Estimated by a model fitted to DFT

Task: estimate the ML-r2SCAN+rVV10 result for Co(0001) on SiC(11−20) (4H structure) (remark: this method failed its lab check).
Answer: work of separation (WoS) 3.48 J m-2

Task: estimate the ML-r2SCAN+rVV10 result for a MnIr(112)/Bi₂O₂Te(103) junction (remark: this method failed a lab check: work of separation).
Answer: work of interfacial separation 1.88 J m-2

Task: estimate the ML-r2SCAN+rVV10 result for a Ba₃SnO(110)/SrPd₂(110) junction.
Answer: work of interfacial separation 1.53 J m-2

Q: What does ML-r2SCAN+rVV10 give for a ThS₂(100)/SiC(100) (F4̄3m) junction?
A: The work of interfacial separation is 3.18 J m-2.

Task: estimate the ML-r2SCAN+rVV10 result for Pm-3m Pd3Sn(111) on P63/mmc Ti2InN(0001).
Answer: work of interfacial separation 4.25 J m-2

Q: What does ML-r2SCAN+rVV10 give for a CoSi₂(111)/CuScO₂(101̄0) junction (remark: this method failed a lab check: work of separation)?
A: The work of interfacial separation is 1.13 J m-2.

Task: estimate the ML-r2SCAN+rVV10 result for Pm-3n V3Ge(110) on P4mm BaTiO3(100) (remark: this method failed a lab check: work of separation).
Answer: work of interfacial separation 3.3 J m-2

Q: What does ML-r2SCAN+rVV10 give for the Ti-terminated Ti₂AlC(0001)–Bi(0001) interface (remark: this method has passed no lab check, and failed one on pairs that react)?
A: The work of separation (WoS) is 2.24 J m-2.

Q: What does ML-r2SCAN+rVV10 give for a CaIr₂P₂(101̄0)/MgWO₄(010) junction?
A: The work of interfacial separation is 0.9 J m-2.

Q: What does ML-r2SCAN+rVV10 give for the Sr₂TiO₄(001)–W(110) interface (remark: this method failed a lab check: a work of adhesion's change between two substrates)?
A: The work of separation (WoS) is 1.44 J m-2.

Task: estimate the ML-r2SCAN+rVV10 result for a Cu₃NbS₄(100)/AgCl(100) junction.
Answer: work of interfacial separation 0.87 J m-2

Q: What does ML-r2SCAN+rVV10 give for Pbca ZnSb(010) on P4/nmm AgLaOS(102)?
A: The work of interfacial separation is 0.68 J m-2.